Machine-learning estimates, not calculations

crystal & theory & remark & W$_{sep}$ [J/m2] \\
\hline
AlB2-type YSi$_{2}$(11$\bar{2}$0) covered by TbAs(100) & ML-r²SCAN+rVV10 & - & 1.08 \\
YbHg(111) covered by Zr$_{2}$Ni(110) & ML-r²SCAN+rVV10 & - & 2.94 \\
SrMg$_{2}$Sb$_{2}$(0001) covered by PdSb$_{2}$(111) & ML-r²SCAN+rVV10 & this method failed a lab check: work of separation & 1.58 \\
Sr(001) on top of rhombohedral MoB2-type MoB$_{2}$(10$\bar{1}$4) & ML-r²SCAN+rVV10 & this method has passed no lab check, and failed one on pairs that react & 2.17 \\
SnO$_{2}$(110) covered by Sc$_{2}$C(01$\bar{1}$1) & ML-r²SCAN+rVV10 & this method failed a lab check: work of separation & 3.35 \\
GdVO$_{4}$(110) covered by AlN(10$\bar{1}$0) & ML-r²SCAN+rVV10 & - & 1.64 \\
P63/mmc Pt2B(0001) on Fm-3m RbH(100) & ML-r²SCAN+rVV10 & this method failed a lab check: work of separation & 1.32 \\
Ir$_{2}$Si(010) covered by ThN(100) & ML-r²SCAN+rVV10 & - & 3.24 \\
Cs(110) covered by Ta$_{2}$N(0001) & ML-r²SCAN+rVV10 & - & 1.54 \\
LaNbO$_{4}$(010) covered by MgAu(111) & ML-r²SCAN+rVV10 & this method failed a lab check: work of separation & 0.86 \\
NbRu(111) covered by MoB$_{2}$(01$\bar{1}$2) & ML-r²SCAN+rVV10 & - & 4.36 \\
Sn(110) covered by Hf$_{2}$Ge(101) & ML-r²SCAN+rVV10 & - & 2.35 \\
ferroelectric orthorhombic HfO$_{2}$(110) covered by BaZrO$_{3}$(110) & ML-r²SCAN+rVV10 & - & 1.99 \\
BiFeO$_{3}$(11$\bar{2}$0) covered by LaH$_{2}$(110) & ML-r²SCAN+rVV10 & this method failed a lab check: work of separation & 3.13 \\
Im-3m Cr(111) on Fm-3m PbSe(111) & ML-r²SCAN+rVV10 & this method failed a lab check: work of separation & 1.73 \\
Os(0001) on top of Sr-terminated cubic perovskite-type SrVO$_{3}$(001) & ML-r²SCAN+rVV10 & this method has passed no lab check, and failed one on pairs that react & 1.25 \\